Surrogate-model predictions

film of monoclinic AlGa₃N₄(010) [wurtzite (11-20)] on wurtzite-derived Zn₂PN₃(100) by surrogate r2SCAN+rVV10 => work of separation 3.81 J/m²
film of cubic CaF₂(111) on hexagonal K₃As(101̄0) by surrogate r2SCAN+rVV10 => work of separation 0.28 J/m²
film of tetragonal TaTe₄(100) on monoclinic Pt₃Si(111̄) by surrogate r2SCAN+rVV10 => work of separation 1.3 J/m²
P42/nmc HfO2(001) on P-3m1 MgBe2N2(0001) by surrogate r2SCAN+rVV10 => work of separation 1.15 J/m²
film of B2 HoHg(110) on t-HfO₂(100) by surrogate r2SCAN+rVV10 (remark: this method failed a lab check: work of separation) => work of separation 2.39 J/m²
film of WC-type ZrTe(101̄0) on hexagonal Zn(0001) by surrogate r2SCAN+rVV10 => work of separation 0.56 J/m²
film of tetragonal WSi₂(001) on tetragonal InGaSb₂(001) [zincblende (100)] by surrogate r2SCAN+rVV10 (remark: this method failed a lab check: work of separation) => work of separation 1.59 J/m²
film of tetragonal Ir₃Si(110) on L12-ordered CuAu₃(110) by surrogate r2SCAN+rVV10 => work of separation 3.61 J/m²